Estimates for ideal, clean interfaces

| compound | theory | remark | work of separation W<sub>sep</sub> [J/m²] |
|---|---|---|---|
| Y<sub>2</sub>BiO<sub>2</sub>(101)/polar orthorhombic ZrO<sub>2</sub>(100) interface | estimated r²SCAN+rVV10 | this method failed a lab check: work of separation | 1.79 |
| YB<sub>12</sub>(110)/Sr<sub>2</sub>GeSe<sub>4</sub>(010) interface | estimated r²SCAN+rVV10 | this method failed a lab check: work of separation | 1.44 |
| Cr<sub>3</sub>Si(100)/Ni<sub>2</sub>In<sub>3</sub>(0001) interface | estimated r²SCAN+rVV10 | - | 2.82 |
| P63/mmc Ti3Al(0001) on Pm-3m YPd3(111) | estimated r²SCAN+rVV10 | - | 3.92 |
| TiAl(101) on NbSi2(0001) (C40 structure) | estimated r²SCAN+rVV10 | this method has passed no lab check, and failed one on pairs that react | 4.11 |
| YOF(0001)/TbNiSb(100) interface | estimated r²SCAN+rVV10 | - | 0.68 |
| P63/mmc CuS(0001) on P63/mmc Li3P(0001) | estimated r²SCAN+rVV10 | this method failed a lab check: work of separation | 1.29 |
| Fm-3m Pt(110) on Pnma Ru2Si(010) | estimated r²SCAN+rVV10 | - | 4.24 |
| Pmc21 AlGaN2(100) [wurtzite (11-20)] on Pna21 CdP2(100) | estimated r²SCAN+rVV10 | - | 1.03 |
| Pm-3m PrCd(111) on Pnma Pt2Ge3(100) | estimated r²SCAN+rVV10 | - | 3.03 |
| Mo<sub>2</sub>C(101)/Ag(100) interface | estimated r²SCAN+rVV10 | - | 2.65 |
| ThRh<sub>3</sub>(110)/InS(101) interface | estimated r²SCAN+rVV10 | this method failed a lab check: work of separation | 2.39 |
| Cu(111)/CoGa(110) interface | estimated r²SCAN+rVV10 | - | 3.21 |
| Pm-3m MgPd(100) on Pm-3m ScRh3(111) | estimated r²SCAN+rVV10 | - | 3.18 |
| Cd(10-10)/B<sub>13</sub>C<sub>2</sub>(01-15) interface | estimated r²SCAN+rVV10 | - | 1.91 |
| Cu(100)/BaAu<sub>2</sub>O<sub>4</sub>(112) interface | estimated r²SCAN+rVV10 | this method failed a lab check: work of separation | 2.81 |